Neural-network predictions.

[ML-HSE] Tl2NbO3F [I4mm, No. 107]: estimated band gap = 2.6 eV
[ML-r²SCAN+rVV10] C12H21NO3S [P2_1, No. 4]: electron effective mass = 7 electron masses
[ML-r²SCAN] Zr [P63/mmc], dilute Bi solute: heat of solution from its element = -0.9 eV
[ML-r²SCAN] Ba2RuOCl6 [Cc, No. 9], (010) surface plane, from the bulk band edges: ionization energy = 6.1 eV
[ML-r²SCAN] LuCu6Ta7O22 [C2, No. 5], at 300 K: isotopically pure lattice thermal conductivity = 1.5 W/(m K)
[ML-RPBE] Sc4In2RhGeSe12 [P1, No. 1], (03-1) surface plane: adsorption energy of H by RPBE = -0.2 eV
[ML-r²SCAN+rVV10] P63/mmc Dy(10-10) on Pnma CaTiO3(001), fit 2 (remark: this method failed a lab check): work of separation = 2.3 J/m²
[ML-r²SCAN] Er on AlAs(110): interface energy = -2.2 J/m²
[ML-r²SCAN+U] Pu2Tl2ZnFeO12 [P2_1/c, No. 14]: shear modulus = 36 GPa
[ML-r²SCAN] PtGe in contact with CdZnTe2(001): interface energy = 0.8 J/m²
[ML-r²SCAN+rVV10 with HSE06 band edges] R-3c IrF3(0001) on F-43m InP(110): valence offset (film less substrate) = -0.5 eV
[ML-r²SCAN] SrPd5 [P6/mmm, No. 191], neutral point defect Va_{Pd}, Pd-rich: formation energy = 0.9 eV